Estimated by a model fitted to DFT

Calculations on N on the O sublattice as a nearest neighbour of an interstitial F atom in anatase (TiO2) with ML-HSE06 (remark: shallow levels aren't counted) yield a transition level for +4/-2 relative to the VBM of 2.27 eV.

With surrogate HSE06, we obtain for the P_Si-Sr_Si complex in β-Si3N4 (remark: shallow levels aren't counted) a transition level above valence band (-1/-3) of 4.9 eV.

Calculations on Cu occupying one Hf site and Ga substituting for Si on neighbouring sites in zircon-type HfSiO4 with ML-estimated HSE06 (remark: shallow levels aren't counted) yield a ε(-1/-2) − E_V of 1.5 eV.

With ML-estimated HSE06, we obtain for an Al atom occupying a Si site next to F on the C site in 4H-SiC (P63mc) (remark: shallow levels aren't counted) a transition level above valence band (+2/0) of 1.56 eV.

With ML-estimated HSE06, we obtain for a complex of the Lu-on-Al substitution and P at a site normally held by Al at nearest-neighbour separation in α-Al2O3 (remark: shallow levels aren't counted) a -2/-4 charge-state transition energy above the VBM of 7.25 eV.

Calculations on the Cu_Hf-La_Hf complex in HfO2 (Pca21) with ML-HSE06 (remark: shallow levels aren't counted) yield a +1/0 level relative to the VBM of 0.58 eV.

Calculations on Be on La's site next to S on O's site in hexagonal La2O3 with surrogate HSE06 (remark: shallow levels aren't counted) yield a thermodynamic charge transition level (+3/+1) from the valence band of 2.04 eV.

Calculations on Nb substituting for Zr in the first coordination shell of one S atom in place of a host O atom in monoclinic ZrO2 (P21/c) with surrogate HSE06 (remark: shallow levels aren't counted) yield a +3/+1 thermodynamic level (from VBM) of 1.73 eV.

Calculations on the Cl_S-P_S complex in zinc-blende ZnS (F-43m) with ML-estimated HSE06 (remark: shallow levels aren't counted) yield a transition level above valence band (+1/0) of 0.36 eV.

Calculations on an extra Cr atom between lattice sites directly beside interstitial Cr in silicon with surrogate HSE06 (remark: shallow levels aren't counted) yield a +1/0 thermodynamic level (from VBM) of 0.99 eV.

With surrogate HSE06, we obtain for the 1NN complex of Li at a site normally held by C with As at a site normally held by C in C (Fd-3m) (remark: shallow levels aren't counted) a transition level above valence band (-1/-2) of 3.89 eV.

Calculations on C in place of one O atom next to S at an O site in bixbyite Y2O3 with estimated HSE06 (remark: shallow levels aren't counted) yield a +4/+2 charge-state transition energy above the VBM of 2.64 eV.

Calculations on N on Al's site next to P on N's site in wurtzite AlN with surrogate HSE06 (remark: shallow levels aren't counted) yield a thermodynamic +2/+1 level above the valence band of 1.3 eV.

With surrogate HSE06, we obtain for a nearest-neighbor pair of a P_Se substitution and In replacing a W atom in 2H-WSe2 (P63/mmc) (remark: shallow levels aren't counted) a E(-1/-2) − E_VBM of 0.76 eV.

Calculations on one Ni atom in place of a host Ga atom paired with F at an interstitial site at nearest-neighbour distance in wurtzite GaN with ML-predicted HSE06 (remark: shallow levels aren't counted) yield a 0/-1 level, VBM-referenced of 1.3 eV.

With estimated HSE06, we obtain for Mg at a Zr site beside Al substituting for Zr in Hf0.5Zr0.5O2 in hafnia's polar orthorhombic form, with Hf and Zr in alternate (001) planes (remark: shallow levels aren't counted) a location of ε(-1/-3) above the valence band edge of 1.74 eV.